Estimated by a model fitted to DFT

{"formula": "ZrO2", "sg": "P42/nmc", "case": "Ga migration by the interstitial mechanism, tetragonal, charge -1", "xc": "ML-predicted DFT-r2SCAN", "migration barrier [eV]": 1.25}
{"formula": "GeO2", "sg": "P42/mnm", "case": "C migration by the vacancy mechanism, rutile, on O's site, paired with a vacancy of O, charge 0", "xc": "ML-predicted DFT-HSE06", "migration barrier [eV]": 2.83}